Neural-network predictions for known or invented materials (not first-principles results)

Crystal  Symmetry  Case  Theory  Remark  Result
ordered Ga₀.₂₅Al₀.₇₅N  #31  sulfur on the nitrogen site (S_N)  ML-HSE06 hybrid DFT  further charges may be stable  (0/1+) charge transition level above the VBM 4.77 eV
N in Ni at 850 K  -  -  ML-r2SCAN meta-GGA  -  grain boundary segregation free energy -0.80 eV